# A fitted model's guesses for known or invented materials (not simulated directly)

Task: estimate the ML-r2SCAN+rVV10 shifted to the HSE06 gap result for C12H10MgN6O3 (P-1).
Answer: static electronic birefringence 0.5

Task: estimate the ML-r2SCAN shifted to the HSE06 gap result for SnPtCa<sub>2</sub>O<sub>6</sub> (#166).
Answer: static electronic birefringence 0.07

Q: What does ML-r2SCAN+U shifted to the HSE06 gap give for Ta<sub>2</sub>Lu<sub>2</sub>KO<sub>10</sub>H<sub>3</sub> (#12)?
A: The static electronic birefringence is 0.04.

Q: What does ML-r2SCAN+rVV10 shifted to the HSE06 gap give for La<sub>2</sub>OSe<sub>2</sub> (#14)?
A: The static electronic birefringence is 0.08.

Task: estimate the ML-r2SCAN+rVV10 shifted to the HSE06 gap result for Ag3VBr2Cl6 (C2/m).
Answer: static electronic birefringence 1.3

Q: What does ML-r2SCAN shifted to the HSE06 gap give for AlMgCsF<sub>6</sub> (#74)?
A: The static electronic birefringence is 0.004.

Q: What does ML-r2SCAN shifted to the HSE06 gap give for RuSeF<sub>2</sub> (#14)?
A: The static electronic birefringence is 0.6.

Task: estimate the ML-r2SCAN+rVV10 shifted to the HSE06 gap result for WNCl<sub>3</sub> (#2).
Answer: static electronic birefringence 0.20

Q: What does ML-r2SCAN+rVV10 shifted to the HSE06 gap give for UNi<sub>2</sub>Rb<sub>2</sub>Te<sub>4</sub> (#2)?
A: The static electronic birefringence is 0.8.

Task: estimate the ML-r2SCAN shifted to the HSE06 gap result for BiLiO<sub>2</sub> (#141).
Answer: static electronic birefringence 0.3

Q: What does ML-r2SCAN+rVV10 shifted to the HSE06 gap give for Cs2NaLuBi2 (Ibam)?
A: The static electronic birefringence is 0.15.

Task: estimate the ML-r2SCAN shifted to the HSE06 gap result for Al<sub>7</sub>Y<sub>9</sub>Ca<sub>3</sub>SiS<sub>25</sub> (#8).
Answer: static electronic birefringence 0.05